# Values estimated by a neural network for real and hypothetical materials

Cu3Se2 on Si(110), with segregated Ir by ML-r2SCAN with HSE06 band edges (remark: this method failed a lab check) -> electron barrier 0.53 eV
zinc-blende MgS, Cl_{S} center, in the growth that favours it most by ML-r2SCAN with HSE06 band edges (remark: further charges may be stable) -> formation energy with Fermi level in mid gap -0.32 eV
ZnTe(110) contacted by ScRh by ML-r2SCAN meta-GGA -> interface energy 0.45 J/m²
β-Al1.25Ga0.75O3/β-Al1.25In0.5Ga0.25O3 on β-Ga2O3(010) by an ML model of a dielectric-dependent hybrid + spin-orbit coupling (remark: this method failed a lab check) -> hole barrier from the first layer into the second 0.09 eV
Ce₃Si₆N₁₁ in Pmmm by ML-r2SCAN meta-GGA -> static dielectric constant 15.7
PbWO₄(001) with a Pt(111) overlayer by ML-r2SCAN+rVV10 with HSE06 band edges -> electron barrier 2.17 eV
KNbS3 in C2/c by ML-r2SCAN+rVV10 and HSE06 -> static dielectric constant 12.0
Pnma TiSi(210) contact to I4̄2d SiO₂(001) by ML-r2SCAN+rVV10 with HSE06 band edges (remark: this method failed a lab check) -> electron barrier 3.14 eV
BeZnSe₂ in P6₃/mmc by ML-r2SCAN meta-GGA -> formation energy -0.67 eV/atom
DyCu₃Ga₂ (101̄0) in P6/mmm by ML-r2SCAN meta-GGA -> surface energy 1.38 J/m2
silicon-selenium-sulfur glass (41 at.% Si, 6 at.% Se and 53 at.% S) by ML-HSE06 hybrid DFT (remark: a learned potential made the glass) -> predicted gap without tail states 3.28 eV
MnPt₂Ga₂ in Pmmn by ML-r2SCAN meta-GGA -> predicted band gap 0.00 eV
CdSe(101̄0) contacted by TiCr₂ by ML-r2SCAN with HSE06 band edges (remark: this method failed a lab check) -> electron barrier -0.18 eV
La3Y3Nb2O14 in Imm2 by ML-r2SCAN+rVV10 -> predicted band gap 3.26 eV
BaMgMnN₂ (100) in P4/nmm by ML-DFT (PBEsol) -> work function 2.61 eV
Si:H glass (32 at.% H, 2.090 g/cc) by ML-r2SCAN+rVV10 (remark: a learned potential made the glass) -> Young's modulus 79 GPa
LaY₀.₇₅Al₀.₂₅O₃/Y₀.₅La₀.₅ScO₃ heterojunction grown on KTaO₃(001) by an ML model of a dielectric-dependent hybrid + spin-orbit coupling (remark: this method failed a lab check) -> hole barrier from the first layer into the second -0.01 eV
Si₃₀.₆B₉.₇O₂₈.₁N₃₁.₇ glass by ML-r2SCAN+rVV10 (remark: a learned potential made the glass) -> Young's modulus 145 GPa
BaHo₂CoO₅ in Pnma by ML-r2SCAN+U -> mean linear thermal expansion at 300 K 10.6 ppm/K
P4/nmm PrOCl(001)/R3̄m TlErS₂(0001) heterojunction by ML-r2SCAN+rVV10 with HSE06 band edges (remark: 4f levels left out) -> valence offset (film less substrate) -3.87 eV
Ca₂PdPt₃Ga₄ in P4̄m2 by ML-r2SCAN meta-GGA -> formation energy -0.91 eV/atom
gallium-tellurium-sulfur glass (44 at.% Ga, 39 at.% Te and 17 at.% S) by ML-r2SCAN+rVV10 (remark: a learned potential made the glass) -> density 4.93 g/cm³
Tl2InSn2Sb2Te7 in R-3m by ML-r2SCAN+rVV10 -> predicted band gap 0.00 eV
Cu6MgO8 in Fm-3m, (110) surface by ML-r2SCAN meta-GGA -> work function 5.64 eV